TaNi$_{7}$P$_{2}$ (I4/mmm) / ML-DFT (r2SCAN) / Drude plasma frequency: 3.23 eV